ML-DFT (r2SCAN) predicts that one lithium and one magnesium atom with their lattice sites swapped in tetragonal MgLi$_{6}$O$_{4}$ in P4$_{2}$/nmc, #137 (charge: 0) has an energy to exchange two nearby atoms of 0.9 eV.
ML-DFT (r2SCAN) predicts that one silver and one titanium atom with their lattice sites swapped in monoclinic TiNiAgS$_{3}$ in C2/m, #12 (charge: 0) has an energy to exchange two nearby atoms of 1.5 eV.
ML-r2SCAN+U gives Br and O on each other's sites in Mn2(PO4)Br in Pna21 (charge: 0) an energy to exchange two nearby atoms of 4.0 eV.
ML-r2SCAN+rVV10 gives one scandium and one antimony atom with their lattice sites swapped in monoclinic ScSb$_{7}$Te$_{12}$ in C2/m, #12 (charge: 0) an energy to exchange two nearby atoms of -0.1 eV.